Learned estimates of DFT results for real and hypothetical materials (not simulated directly)

| Formula | Symmetry | Functional | Density [g/cm^3] |
|---|---|---|---|
| NaNb2Te4 | P3m1 | ML-r2SCAN meta-GGA | 6.12 |
| La2Mn3CoHgGeO13 | P-1 | ML-r2SCAN+U | 6.42 |